Calculated results with some random noise added

At the approximate HSE06 level, the Ge_Si substitutional defect adjacent to interstitial O in 4H-SiC (P63mc) shows a 0/-2 ionization level above the VBM of 2.23 eV.
According to approximate HSE06, a H_i interstitial next to an O interstitial in β-Si3N4 (P63/m) (remark: the host may rearrange around H_i–O_i(-1)) has a -1/-3 charge-state transition energy above the VBM of 4.97 eV.
According to approximate HSE06, Mg on the Si sublattice paired with the K interstitial at nearest-neighbour distance in low quartz (SiO2) (remark: the host may rearrange around Mg_Si–K_i(-3); Mg_Si–K_i(-3) may not be converged; at or just beyond a band edge in HSE06) has a position of the -1/-3 level above the VBM of 8.18 eV.
According to approximate HSE06, the nearest-neighbour configuration of one S atom in place of a host C atom and a single Ge atom replacing C in diamond has a transition level above valence band (0/-1) of 4.89 eV.
At the approximate HSE06 level, a nearest-neighbor pair of an extra, interstitial hydrogen atom and strontium in place of one hafnium atom in ferroelectric orthorhombic HfO2 (remark: the host may rearrange around Sr_Hf–H_i(+1)) shows a position of the +1/-1 level above the VBM of 1.1 eV.
According to approximate HSE06, a complex of substitutional F on the O sublattice and Si replacing a La atom in A-La2O3 has a transition level for +2/0 relative to the VBM of 4.5 eV.
At the approximate HSE06 level, a complex of carbon in place of one boron atom and silicon in place of one boron atom in cubic BN shows a ε(+2/0) − E_V of 3.89 eV.
According to approximate HSE06, the 1NN complex of F on the S sublattice with a single Mo vacancy in 2H-MoS2 (P63/mmc) (remark: F_S–v_Mo(-3) may not be converged; at or just beyond a band edge in HSE06) has a location of ε(-2/-3) above the valence band edge of 0.69 eV.
At the approximate HSE06 level, a vacancy on the Al sublattice and the O monovacancy side by side in rhombohedral LaAlO3 (remark: the host may rearrange around v_Al–v_O(+2); the host may rearrange around v_Al–v_O(+1)) shows a ε(+2/+1) above the valence band maximum of 1.42 eV.
At the approximate HSE06 level, one Ti atom in place of a host Hf atom immediately neighbouring Sc at a site normally held by Hf in HfZrO4 (Pc) (an ordered alloy) (remark: the host may rearrange around Sc_Hf–Ti_Hf(+1); the host may rearrange around Sc_Hf–Ti_Hf(+2)) shows a position of the +2/+1 level above the VBM of 0.3 eV.
According to approximate HSE06, Hf on Al's site in theta-Al2O3 (C2/m) has a 0/-1 thermodynamic level (from VBM) of 5.68 eV.
At the approximate HSE06 level, the Ga_Zr-Mg_Zr pair in monoclinic ZrO2 (remark: the host may rearrange around Ga_Zr–Mg_Zr(0); the host may rearrange around Ga_Zr–Mg_Zr(-1)) shows a transition level above valence band (0/-1) of 1.52 eV.